Just to confirm, the room-temperature ML-estimated total thermal conductivity of Ag3NbTe3.87Se0.13 is 0.9 W/(m K).

Under ambient conditions, Ta3Ge has an ML-estimated formation enthalpy of -0.25 eV/atom.

Q: What is the ML-estimated band gap of RbGeAuS3?
A: 2.9 electron volts.

Specification: ML-estimated CTE of Rh3Si0.85Al0.15, 9.9 10⁻⁶/K